# Values estimated by a neural network

AgNbO3/BaSnO3 on SrTiO3(001) / an ML model of a dielectric-dependent hybrid with spin–orbit coupling (remark: this method failed a lab check) / band offset CBM(BaSnO3) − CBM(AgNbO3) 0.2 eV
Pb0.5Sr0.5TiO3–KNbO3 heterointerface, (001) orientation, at the in-plane lattice constant of LaGa0.25In0.75O3 / an ML model of a dielectric-dependent hybrid with spin–orbit coupling (remark: this method failed a lab check) / band offset CBM(KNbO3) − CBM(Sr0.5Pb0.5TiO3) -0.5 eV
AgNbO3–YGaO3 heterointerface, (001) orientation, at the in-plane lattice constant of SrHf0.25Ti0.75O3 / an ML model of a dielectric-dependent hybrid with spin–orbit coupling (remark: this method failed a lab check) / band offset CBM(YGaO3) − CBM(AgNbO3) 2.6 eV
PbTiO3–LaSc0.5Al0.5O3 heterointerface, (001) orientation, at the in-plane lattice constant of SrTiO3 / an ML model of a dielectric-dependent hybrid with spin–orbit coupling (remark: this method failed a lab check) / band offset CBM(LaAl0.5Sc0.5O3) − CBM(PbTiO3) 2.8 eV
Na0.5K0.5TaO3–Ca0.5Ba0.5TiO3 heterointerface, (001) orientation, at the in-plane lattice constant of SrZr0.5Ti0.5O3 / an ML model of a dielectric-dependent hybrid with spin–orbit coupling (remark: this method failed a lab check) / band offset CBM(Ba0.5Ca0.5TiO3) − CBM(K0.5Na0.5TaO3) -0.2 eV
SrSnO3–LaLu0.25Sc0.75O3 heterointerface, (001) orientation, at the in-plane lattice constant of YGa0.25Lu0.75O3 / an ML model of a dielectric-dependent hybrid with spin–orbit coupling (remark: this method failed a lab check) / band offset CBM(LaSc0.75Lu0.25O3) − CBM(SrSnO3) 2.7 eV
KNbO3–AgNb0.5Ta0.5O3 heterointerface, (001) orientation, at the in-plane lattice constant of KTaO3 / an ML model of a dielectric-dependent hybrid with spin–orbit coupling (remark: this method failed a lab check) / band offset CBM(AgTa0.5Nb0.5O3) − CBM(KNbO3) 0.3 eV
LaGa0.5Sc0.5O3/PbTiO3 on LaGa0.5Sc0.5O3(001) / an ML model of a dielectric-dependent hybrid with spin–orbit coupling (remark: this method failed a lab check) / band offset CBM(PbTiO3) − CBM(LaGa0.5Sc0.5O3) -3.1 eV
LaGaO3–SrSnO3 heterointerface, (001) orientation, at the in-plane lattice constant of BaTiO3 / an ML model of a dielectric-dependent hybrid with spin–orbit coupling (remark: this method failed a lab check) / band offset CBM(SrSnO3) − CBM(LaGaO3) -1.7 eV
Sr0.5Ca0.5ZrO3/LaSc0.25Lu0.75O3 on KTaO3(001) / an ML model of a dielectric-dependent hybrid with spin–orbit coupling (remark: this method failed a lab check) / band offset CBM(LaSc0.25Lu0.75O3) − CBM(Sr0.5Ca0.5ZrO3) 1.4 eV
β-Ga1.25Al0.75O3–β-Ga0.5Al1.5O3 heterointerface, (010) orientation, at the in-plane lattice constant of β-Al0.25Ga1.75O3 / an ML model of a dielectric-dependent hybrid with spin–orbit coupling (remark: this method failed a lab check) / band offset CBM(β-Al1.5Ga0.5O3) − CBM(β-Al0.75Ga1.25O3) 0.7 eV
β-Al0.25Ga1.75O3/β-Al0.5In0.5GaO3 on β-In0.25Ga1.75O3(010) / an ML model of a dielectric-dependent hybrid with spin–orbit coupling (remark: this method failed a lab check) / band offset CBM(β-Al0.5In0.5GaO3) − CBM(β-Al0.25Ga1.75O3) -0.3 eV
K0.5Na0.5Ta0.75Nb0.25O3–Pb0.5Sr0.5HfO3 heterointerface, (001) orientation, at the in-plane lattice constant of Ba0.5Sr0.5HfO3 / an ML model of a dielectric-dependent hybrid with spin–orbit coupling (remark: this method failed a lab check) / band offset CBM(Sr0.5Pb0.5HfO3) − CBM(K0.5Na0.5Ta0.75Nb0.25O3) 1.6 eV
β-Ga1.75In0.25O3–β-AlGaO3 heterointerface, (010) orientation, at the in-plane lattice constant of β-Al0.5In0.5GaO3 / an ML model of a dielectric-dependent hybrid with spin–orbit coupling (remark: this method failed a lab check) / band offset CBM(β-AlGaO3) − CBM(β-In0.25Ga1.75O3) 1.2 eV
BaTi0.5Ge0.5O3/LaScO3 on LaScO3(001) / an ML model of a dielectric-dependent hybrid with spin–orbit coupling (remark: this method failed a lab check) / band offset CBM(LaScO3) − CBM(BaTi0.5Ge0.5O3) 2.1 eV
β-Ga0.75Al1.25O3–β-Al0.25In0.25Ga1.5O3 heterointerface, (001) orientation, at the in-plane lattice constant of β-AlIn0.25Ga0.75O3 / an ML model of a dielectric-dependent hybrid with spin–orbit coupling (remark: this method failed a lab check) / band offset CBM(β-Al0.25In0.25Ga1.5O3) − CBM(β-Al1.25Ga0.75O3) -1.1 eV
β-Al0.25In0.25Ga1.5O3–β-AlGaO3 heterointerface, (−201) orientation, at the in-plane lattice constant of β-AlGaO3 / an ML model of a dielectric-dependent hybrid with spin–orbit coupling (remark: this method failed a lab check) / band offset CBM(β-AlGaO3) − CBM(β-Al0.25In0.25Ga1.5O3) 0.8 eV
K0.5Ag0.5SbO3/BiAl0.25Sc0.75O3 on SrTiO3(001) / an ML model of a dielectric-dependent hybrid with spin–orbit coupling (remark: this method failed a lab check) / band offset CBM(BiAl0.25Sc0.75O3) − CBM(K0.5Ag0.5SbO3) 2.8 eV
LaAl0.25Lu0.75O3/NaNbO3 on SrSn0.5Ti0.5O3(001) / an ML model of a dielectric-dependent hybrid with spin–orbit coupling (remark: this method failed a lab check) / band offset CBM(NaNbO3) − CBM(LaAl0.25Lu0.75O3) -3.5 eV
NaNbO3–CaHfO3 heterointerface, (001) orientation, at the in-plane lattice constant of KTaO3 / an ML model of a dielectric-dependent hybrid with spin–orbit coupling (remark: this method failed a lab check) / band offset CBM(CaHfO3) − CBM(NaNbO3) 3.1 eV
β-Ga1.5Al0.5O3–β-In0.5Al1.5O3 heterointerface, (010) orientation, at the in-plane lattice constant of β-Al0.5In0.25Ga1.25O3 / an ML model of a dielectric-dependent hybrid with spin–orbit coupling (remark: this method failed a lab check) / band offset CBM(β-Al1.5In0.5O3) − CBM(β-Al0.5Ga1.5O3) 0.3 eV
BaSn0.25Ti0.75O3/BaSnO3 on PrScO3(001) / an ML model of a dielectric-dependent hybrid with spin–orbit coupling (remark: this method failed a lab check) / band offset CBM(BaSnO3) − CBM(BaSn0.25Ti0.75O3) -0.5 eV
LaScO3–KSb0.25Nb0.75O3 heterointerface, (001) orientation, at the in-plane lattice constant of LaAlO3 / an ML model of a dielectric-dependent hybrid with spin–orbit coupling (remark: this method failed a lab check) / band offset CBM(KNb0.75Sb0.25O3) − CBM(LaScO3) -3.2 eV
β-Al1.25In0.5Ga0.25O3–β-Ga2O3 heterointerface, (001) orientation, at the in-plane lattice constant of β-Al0.5Ga1.5O3 / an ML model of a dielectric-dependent hybrid with spin–orbit coupling (remark: this method failed a lab check) / band offset CBM(β-Ga2O3) − CBM(β-Al1.25In0.5Ga0.25O3) -0.4 eV
Ca0.5Ba0.5ZrO3–Sr0.5Ba0.5HfO3 heterointerface, (001) orientation, at the in-plane lattice constant of SrHf0.5Sn0.5O3 / an ML model of a dielectric-dependent hybrid with spin–orbit coupling (remark: this method failed a lab check) / band offset CBM(Ba0.5Sr0.5HfO3) − CBM(Ba0.5Ca0.5ZrO3) 0.4 eV
SrHf0.75Ti0.25O3/AgTaO3 on LaLuO3(001) / an ML model of a dielectric-dependent hybrid with spin–orbit coupling (remark: this method failed a lab check) / band offset CBM(AgTaO3) − CBM(SrHf0.75Ti0.25O3) -0.8 eV
BiScO3/Sr0.5Pb0.5SnO3 on LaScO3(001) / an ML model of a dielectric-dependent hybrid with spin–orbit coupling (remark: this method failed a lab check) / band offset CBM(Sr0.5Pb0.5SnO3) − CBM(BiScO3) -0.5 eV
KTa0.25Sb0.75O3/La0.5Bi0.5Al0.25Lu0.75O3 on KTa0.75Sb0.25O3(001) / an ML model of a dielectric-dependent hybrid with spin–orbit coupling (remark: this method failed a lab check) / band offset CBM(La0.5Bi0.5Al0.25Lu0.75O3) − CBM(KTa0.25Sb0.75O3) 2.5 eV
AgNbO3–KTaO3 heterointerface, (001) orientation, at the in-plane lattice constant of SrTiO3 / an ML model of a dielectric-dependent hybrid with spin–orbit coupling (remark: this method failed a lab check) / band offset CBM(KTaO3) − CBM(AgNbO3) 0.6 eV
Ca0.5Sr0.5TiO3–SrSnO3 heterointerface, (001) orientation, at the in-plane lattice constant of KNbO3 / an ML model of a dielectric-dependent hybrid with spin–orbit coupling (remark: this method failed a lab check) / band offset CBM(SrSnO3) − CBM(Sr0.5Ca0.5TiO3) 0.1 eV
Ca0.5Pb0.5Zr0.25Hf0.75O3–K0.5Na0.5Ta0.25Nb0.75O3 heterointerface, (001) orientation, at the in-plane lattice constant of SrTiO3 / an ML model of a dielectric-dependent hybrid with spin–orbit coupling (remark: this method failed a lab check) / band offset CBM(K0.5Na0.5Ta0.25Nb0.75O3) − CBM(Ca0.5Pb0.5Zr0.25Hf0.75O3) -2.3 eV
SrTi0.75Sn0.25O3–CaSnO3 heterointerface, (001) orientation, at the in-plane lattice constant of Ca0.5Pb0.5Zr0.5Ge0.5O3 / an ML model of a dielectric-dependent hybrid with spin–orbit coupling (remark: this method failed a lab check) / band offset CBM(CaSnO3) − CBM(SrSn0.25Ti0.75O3) 0.4 eV